Machine-learning estimates, not calculations

With ML-predicted HSE06 hybrid DFT, we obtain for F migration by the vacancy mechanism in SiC [P63mc] (4H, on Si's site, paired with a vacancy of Si, charge +1) a migration barrier of 6.97 eV.
Calculations on the Nb_Hf–Zr_Hf center in ferroelectric orthorhombic hafnium oxide with ML-HSE06 hybrid DFT yield an association energy (> 0 is attractive) for Nb_Hf (q = -2) + Zr_Hf (q = -1) ⇌ (Nb_Hf-Zr_Hf) (q = -3) of 0.08 eV.
With ML-predicted HSE06 hybrid DFT, we obtain for the As_N–Be_Al center in wurtzite aluminum nitride an association energy (> 0 is attractive) for As_N (q = 0) + Be_Al (q = -1) ⇌ (As_N-Be_Al) (q = -1) of 0.61 eV.
Calculations on S on Si's site next to interstitial K in diamond cubic Si [Fd-3m] with ML-estimated HSE06 hybrid DFT yield an association energy (> 0 is attractive) for n-type limit, E_F = E_c of 0.8 eV.
Calculations on the Hf_Al–I_O center in alpha-alumina [R-3c, No. 167] with estimated HSE06 hybrid DFT (remark: shallow levels aren't counted) yield a (2+/1+) thermodynamic transition level above the valence band edge of 6 eV.
With ML-predicted r2SCAN meta-GGA, we obtain for V_O-mediated Te_O diffusion in ZrO2 (zirconia) [P21/c, No. 14] (monoclinic, +2 charge state) a migration barrier of 2.69 eV.
With estimated HSE06 hybrid DFT, we obtain for Lu on In's site next to W on In's site in bixbyite In2O3 [Ia-3] an association energy (> 0 is attractive) for Lu_In (q = 0) + W_In (q = +3) ⇌ (Lu_In-W_In) (q = +3) of 0.1 eV.
With ML-HSE06 hybrid DFT, we obtain for the C_Ga–C_i center in wurtzite gallium nitride [P63mc, No. 186] (remark: shallow levels aren't counted) an acceptor ionization energy (0/1-) of 3.17 eV.